Approximate values: calculated results with some random noise added.

For gallium-vacancy-assisted migration of gallium-site beryllium in wurtzite gallium nitride (P6_3mc, -4 charge state) (remark: The guest and the vacancy have formal charges of one sign, so they may repel, and be kept together only by the definition), the top of the highest hop in which the guest moves expected from approximate hybrid DFT (HSE06) is 2.0 eV.
System: a bilayer with GaGeTe on top of PbI2; functional: approximate r²SCAN+rVV10 with HSE06 band edges; electron barrier from the lower sheet into the upper: 0.39 eV.
Based on approximate hybrid DFT (HSE06), the binding energy (positive if they attract) (Fermi level at the host's own trapped hole's level) for the fluorine–fluorine complex (F_i–F_i) in cubic indium oxide (remark: F_i–F_i(+1) can rearrange into a lower defect; F_i–F_i can rearrange into a lower defect; F_i(+1) can rearrange into a lower defect; F_i can rearrange into a lower defect) is estimated at about -0.08 eV.
According to approximate HSE06 + SOC, the electron barrier from the first layer into the second for the GaP–GaAs0.0625P0.875Sb0.0625 heterointerface on GaP(001) equals -0.2 eV.
In this work, the electron barrier from the lower sheet into the upper for a bilayer with ZrSeS on top of Bi2Te3 at the approximate r²SCAN+rVV10 with HSE06 band edges level is 0.1 eV.
The approximate hybrid DFT (HSE06) prediction for the metastable transition level below conduction band (+2/+1) of Sn on Ga's site next to interstitial H in zinc-blende GaAs (F-43m) is 0.22 eV.
The approximate DFT (r2SCAN) result for the migration barrier (within the (0 0 1) plane) of sulfur-vacancy-assisted migration of sulfur-site nitrogen in bulk 2H-molybdenum disulfide (P6_3/mmc, +1 charge state) (remark: In r2SCAN, at the highest saddle, a mostly empty level lies below the host's valence edge, so the defect may not quite hold this charge there) is 3.6 eV.
